Estimates, from a fitted model

ML-estimated band gap [eV]
K2S1.88Te0.12O5 = 3.68
Gd₂Zr₂Se₂O₅ = 2.42
Bi₁.₈₃Sb₀.₁₇Te₂S = 0.27
Tl₃AlSe₃ = 1.45
Be₄TeP₂ = 1.33
GaSb₀.₀₁P₀.₉₉ = 2.21
GdNaCl₄ = 5.80
K₃Ce₂Cu₃S₇ = 1.62
BaLa₄Sn₅O₁₇ = 4.18
Fd-3m Fe2HgO4 = 1.73
I41/amd NdP2HoO8 = 7.86
YHgS₂Cl = 2.73
AsRb₃S₁₁Zr₂ = 2.30
CsSrAsS4 = 2.87
K₃Nb₂AgSe₆Pt₆ = 0.89
Ge3Bi2.25B0.75O10.5 = 3.86
BaZn₁.₈Cd₀.₂N₂ = 1.47
RbBiSeS = 1.11
B₀.₂Ga₀.₈As = 1.51
Zn₉B₂N₈ = 2.39
Cs2Cd6S7 = 2.51
Ba₄Ru₃S₉Cl₂ = 0.86
MgTl2SnS4 = 1.97
Sr₄LaO(BO₃)₃ (#8) = 5.88
H0.8F1.2 = 9.28
Ge0.2S0.2Pb0.8Se0.8 = 0.58
TaFe₂N₃ (#186) = 0.87
Ge₀.₄₅Sn₀.₅₅O₂ = 3.96
Cd₃Al₃As₅ = 1.41
RbH₂(ClO₃)₃ = 7.87
CuCa₂BTe₄ = 1.37
Ca₀.₉₇Pr₀.₀₃MnO₃ = 1.47